README: all listed values are machine-learned estimates of what the stated method would give and should not be cited as calculations or measurements. Some random noise has been added.

Within ML-predicted r²SCAN+rVV10, the film-substrate work of separation (including relaxation, with the impurity remaining on the surface where it is more stable) for the Li(110)/Nb-terminated aluminium diboride-type NbB2(0001) junction incorporating 2.4 atoms/nm² of O (remark: this method has passed no lab check, and failed one on pairs that react) comes to 2.3 J m⁻².
The ML-predicted r²SCAN prediction for the segregation energy of an interstitial C atom at the plane of contact between V3Ge and SiGe(001) (remark: an idealized interface) is -2.63 eV.
System: an interstitial Nb atom held at the vacancy-dopant cluster Be3V in diamond cubic elemental silicon; functional: ML-predicted HSE; capture energy (drop in energy on adding one neutral interstitial to the neutral cluster): 2.54 eV.
Our ML-predicted HSE estimate of the trapping energy (energy released when the neutral cluster binds one more neutral interstitial) for one Mn atom in an interstitial position added to the dopant-decorated vacancy In2V in Si-I is about 2.1 eV.
When the vacancy-dopant cluster CBi2V in diamond-cubic germanium (Fd-3m, cubic) (remark: all defects neutral) is treated with ML-predicted HSE, the total binding energy is about 3.72 eV.
The ML-predicted HSE data give the E<sub>bind</sub> (neutral pair from neutral constituents, positive if bound) for a Zn–Mg defect pair (Zn<sub>Sn</sub>–Mg<sub>Sn</sub>) in α-SnO (P4/nmm) as 0.4 eV.
